| Compound | Symmetry | Functional | ε_2^inter(1.5 eV) |
|---|---|---|---|
| ScZrRuCo | F-43m | ML-r²SCAN | 22.4 |
| Zr3Mn2Rh6I9 | R-3m | ML-r²SCAN | 5.66 |
| Ag7Ge4Au21 | P-4m2 | ML-r²SCAN | 23.2 |
| La2MgGa4Ni | P3m1 | ML-r²SCAN | 25.2 |
| hexagonal Bi2CuGa | P6_3mc, No. 186 | ML-r²SCAN | 30.4 |
| hexagonal Pt3Ge5 | P6_3/mmc, No. 194 | ML-r²SCAN | 29.9 |
| Sr2CaCo8Cu12Ni16 | Pmm2 | ML-r²SCAN | 26.3 |
| orthorhombic AuCoW2 | Pmm2, No. 25 | ML-r²SCAN | 33.3 |
| monoclinic PdSrBa | C2/m, No. 12 | ML-r²SCAN+rVV10 | 13.6 |
| rhombohedral Ag4SrAs2 | R-3m, No. 166 | ML-r²SCAN | 9.3 |
| ScMg2In | P4/mmm | ML-r²SCAN | 17.9 |
| orthorhombic Ga4CaIn | Immm, No. 71 | ML-r²SCAN | 35.1 |
| orthorhombic PbMgEu | Pnma, No. 62 | ML-r²SCAN | 14.3 |
| orthorhombic Ni4Hf4AsC4S2 | Pmm2, No. 25 | ML-r²SCAN | 16.6 |
| monoclinic Au4Sn2Ga3V8Ca | Cm, No. 8 | ML-r²SCAN | 24.9 |
| Sr4InSn3 | Pmm2 | ML-r²SCAN | 10.7 |